1. C5Ru3 in I4/mmm: ML-DFT-PBEsol bulk resistivity at room temperature 10.4 micro-ohm cm
2. Mg3NSnY in P4122: ML-DFT (r2SCAN) bulk resistivity at room temperature 32.9 micro-ohm cm
3. InLaRh in P-62m: ML-DFT (r2SCAN) bulk resistivity at room temperature 90 micro-ohm cm
4. YRh2B2 in Fddd: ML-DFT (r2SCAN) bulk resistivity at room temperature 47 micro-ohm cm
5. HfMg2Zn9 in R-3m: ML-DFT (r2SCAN) bulk resistivity at room temperature 22.0 micro-ohm cm
6. Ca2Ni4SiSn in P-3m1: ML-DFT (r2SCAN) bulk resistivity at room temperature 11.9 micro-ohm cm
7. Ag3Ga7Rh3 in P-31c: ML-DFT (r2SCAN) bulk resistivity at room temperature 27.7 micro-ohm cm
8. Rh2PtSn4 in R-3m: ML-DFT (r2SCAN) bulk resistivity at room temperature 13.5 micro-ohm cm
9. CeP in R-3m: ML-DFT-PBEsol bulk resistivity at room temperature 33.0 micro-ohm cm
10. Mg3In4O in R-3m: ML-DFT (r2SCAN) bulk resistivity at room temperature 22.1 micro-ohm cm
11. AgMgY in P-62m: ML-DFT (r2SCAN) bulk resistivity at room temperature 37.4 micro-ohm cm
12. AlCaSn in Pnma: ML-DFT (r2SCAN) bulk resistivity at room temperature 34.1 micro-ohm cm